# Machine-learning estimates for real and hypothetical materials (not simulated directly)

formula & space group & system & theory & remark & result \\
\hline
K6CoSe4 & P63mc & - & ML-r2SCAN+rVV10 & - & hole effective mass mh* 16.5 m0 \\
bcc vanadium & - & dilute Mn impurity & ML-DFT (r2SCAN) & - & solution energy relative to the elemental solute -0.34 eV \\
monolayer WSSe (Se side down)/CoSi2(111) & - & - & ML-r2SCAN+rVV10 with HSE06 band edges & this method failed a lab check & n-type SBH 1.68 eV \\
LaAuO2 & P6_3/mmc & - & ML-r2SCAN and HSE06 & - & low-frequency dielectric constant 12.1 \\
Ni3Mn3As4O16 (02-21) surface & R32 & - & ML-r2SCAN+U & - & surface energy per unit area 0.98 J/m^2 \\
ordered Nd2Hf1.5Ti0.5O7 & R-3m & - & ML-hybrid DFT (HSE06) & 4f levels left out & estimated band gap 4.86 eV \\
Al2O3–largely disordered Pb3Ti interface & - & - & ML-DFT (r2SCAN) & a learned potential made the glass; this method failed a lab check & Φm,eff 3.91 eV \\
La2Zn3In3Pd2Au2 & Pmn21 & - & ML-DFT (r2SCAN) & - & estimated band gap 0.00 eV \\
FeTa2Te6 & P4/mmm & - & ML-r2SCAN+rVV10 & - & shear modulus μ 20.4 GPa \\
Li3Cd4TaS8 & P-4 & - & ML-QSGW & - & estimated band gap 3.77 eV \\
NaNbO3/PbHfO3 on a (001) BiAl0.75Ga0.25O3 substrate & - & - & an ML model of a dielectric-dependent hybrid+SOC & this method failed a lab check & VBO (first layer − the second layer) -1.17 eV \\
Nd2MnPtO6 & P2_1/c & - & ML-r2SCAN+U & 4f levels left out & estimated band gap 1.63 eV \\
ordered Ga0.75Al0.25P & P-43m & substitutional Si impurity at the Ga site (SiGa) & ML-hybrid DFT (HSE06) & further charges may be stable & trap level Et − Ev (0/+1) 2.25 eV \\
Zr10Al9Co5W6 & Pm & (100) surface & ML-RPBE & - & energy of nitrogen adsorption with the revised Perdew–Burke–Ernzerhof (RPBE) functional -1.81 eV \\
Ba6In2Ge4P5 & R3m & - & ML-DFT (r2SCAN) & - & plasma energy ħω_p 1.64 eV \\
a-SiO2/a-HfO2 interface with Sn–B oxide interlayer (cation ratio 75:25) & - & - & ML-DFT (r2SCAN) & a learned potential made the glass; this method failed a lab check; the HfO2 is largely crystalline & Vth shift -0.041 V \\
amorphous AlBGaBaOxNy (Al:B:Ga:Ba = 44:31:17:8, O:N = 66:34) & - & - & ML-r2SCAN with HSE06's shift & a learned potential made the glass; this method failed a lab check & estimated optical band gap (Tauc) 4.50 eV \\
Sr0.5Pb0.5Hf0.5Sn0.5O3/BiAlO3 on LaGaO3(001) & - & - & an ML model of a dielectric-dependent hybrid+SOC & this method failed a lab check & VBO (first layer − the second layer) 0.21 eV \\
Ti6TaBe3Ga18 & Cmcm & - & ML-DFT (r2SCAN) & - & estimated band gap 0.00 eV \\
cobalt(II) selenide & P4_2/mmc & - & ML-DFT (r2SCAN) & - & average lattice thermal conductivity κL at 300 K without isotope scattering (Boltzmann transport equation, r2SCAN) 12.6 W/m-K \\
SbAl on amorphous Al2O3 & - & - & ML-DFT (r2SCAN) & a learned potential made the glass & rigid work of separation 1.49 J/m^2 \\
CrIr2Al8 & Immm & - & ML-DFT (r2SCAN) & - & shear modulus μ 98 GPa \\
La3Au2In & Cmmm & - & ML-DFT (r2SCAN) & - & estimated band gap 0.00 eV \\
MnSb2S6 & P-31m & - & ML-r2SCAN+U & - & shear modulus μ 18.4 GPa \\
Ni2Pd9O & P4/mmm & - & ML-hybrid DFT (HSE06) & - & estimated band gap 0.00 eV \\
BaSnO3/Ba0.5Pb0.5TiO3 on a (001) NdScO3 substrate & - & - & an ML model of a dielectric-dependent hybrid+SOC & this method failed a lab check & CBO (second layer − the first layer) 0.35 eV \\
ordered MgSe0.5S0.5 & P-4m2 & - & ML-DFT (r2SCAN) & - & r2SCAN electronic dielectric constant 4.02 \\
F-43m GaSb(100) on P-3m1 MgI2(0001) & - & - & ML-r2SCAN+rVV10 with HSE06 band edges & - & VBO (film − the substrate) 2.70 eV \\
amorphous As28In17Se55 & - & - & ML-r2SCAN+rVV10 & a learned potential made the glass & energy of formation from the elements -0.25 eV atom⁻¹ \\
LaLuAl6 & P4/mmm & - & ML-DFT (PBEsol) & - & bulk resistivity at room temperature 13.4 micro-ohm cm \\
Al11Se4 & C2/m & - & ML-DFT (r2SCAN) & - & bulk modulus K 50.2 GPa \\
I4_1/amd Sn(100) on top of I-42d CuAlS2(110) & - & - & ML-r2SCAN+rVV10 & this method failed a lab check & work of separation (WoS) 0.52 J/m^2 \\